# Predictions of a model fitted to DFT for possibly hypothetical materials

When glassy hafnium scandium boron oxide (Sc/(Hf+Sc+B) = 0.25, B/(Hf+Sc+B) = 0.17) is calculated with ML-r²SCAN+rVV10 (remark: a learned potential made the glass), the mass density (ρ) is 7.24 g/cc.
We ran an ML model of a learned potential on amorphous As97Ta3 oxide and found that its mass density (ρ) is 3.67 g/cc.
When interstitial O in ZrGeO4 (I41/amd) is calculated with an ML model of the study of a defect (r²SCAN, against HSE06's band edges) (remark: further charges may be stable), the defect formation energy at mid-gap under the most favorable growth conditions is 3.11 eV.
When C2/m NbSb2(20-1) on P4/nmm AgLaOS(001) is calculated with ML-r²SCAN+rVV10 (remark: this method failed a lab check), the work of interfacial separation is 1.11 J/m2.
We ran ML-r²SCAN with HSE06 band edges on V_Si in Sr₄MgSi₂N₆ (Fddd) (remark: further charges may be stable) and found that its (0/+1) thermodynamic transition level above the valence band edge is 1.69 eV.
We ran ML-r²SCAN+rVV10 on Sc10Ti3Sn3 (P-6m2) and found that its rigidity modulus is 48.6 GPa.
When VS2 on BeTe(110) is calculated with ML-r²SCAN with HSE06 band edges (remark: this method failed a lab check), the Schottky barrier Φ_n is 1.97 eV.
We ran ML-DFT-r2SCAN on the barium cadmium tungsten nitride BaCd₂WN₄ (I4̄2m) and found that its electronic dielectric constant is 6.65.
We ran ML-r²SCAN+rVV10 on the potassium copper arsenide K₃Cu₃As₂ (R3̄m) and found that its m_e* is 0.37 mₑ.
We ran ML-DFT-r2SCAN on the scandium niobium oxide ScNb₃O₆ (P6₃22) and found that its static dielectric constant κ is 15.2.
When strontium indate (001) [Pnma] with a BaMoO₃ (110) [Pm3̄m] overlayer is calculated with ML-r²SCAN+rVV10 with HSE06 band edges (remark: this method failed a lab check), the Schottky barrier Φ_n is 0.05 eV.
When Li₈Ag₄InGa₃As₈ (P222) (temperature: 300) is calculated with ML-r²SCAN+rVV10, the isotope-pure κ_ph at T = 300 K, averaged over directions (BTE, r2SCAN) is 1.10 W m-1 K-1.